Surrogate-model predictions

formula	symmetry	system	method	remark	result
monoclinic zirconium oxide	-	pair made of Zr-site Nb and Zr-site Re	ML-predicted DFT-HSE06	-	pairing energy (energy cost of separating the pair) for Nb_Zr^{-} + Re_Zr^{-} → (Nb_Zr-Re_Zr)^{2-} 0.05 eV
zinc-blende SiGe	F-43m	Se on Si's site next to interstitial Be, an ordered alloy	surrogate DFT-HSE06	shallow levels aren't counted	E_CBM - E(2+/+) 0.64 eV
monoclinic hafnium dioxide	P2_1/c, monoclinic	pair made of Hf-site Li and Hf-site Sn	surrogate DFT-HSE06	shallow levels aren't counted	E(3−/5−) - E_VBM 5.04 eV
tetragonal hafnium orthosilicate	I4_1/amd, tetragonal	migration of the Ba interstitial, zircon-type, q = +2	ML-DFT-r2SCAN	-	migration barrier 0.75 eV
cubic zinc telluride	F-43m, cubic	pair made of H at an interstitial site and vanadium at an interstitial site	surrogate DFT-HSE06	-	pairing energy (energy cost of separating the pair) for E_F at the CBM 0.5 eV
monoclinic hafnium zirconate	Pc, monoclinic	pair made of O-site S and Hf-site W, ordered arrangement of the alloy atoms	ML-DFT-HSE06	-	pairing energy (energy cost of separating the pair) for neutral pair from neutral constituents 0.62 eV
cubic germanium	Fd-3m, cubic	migration of the P interstitial, diamond-cubic, q = +1	estimated DFT-r2SCAN	-	migration barrier 0.47 eV
wurtzite AlN	P63mc	S on N's site next to Te on N's site	ML-predicted DFT-HSE06	shallow levels aren't counted	E(+/0) - E_VBM 4.96 eV